| crystal | space group | functional | high-frequency dielectric constant |
|---|---|---|---|
| MnVP2O8F2 | No. 2 | ML-r²SCAN+U and HSE06 | 4.03 |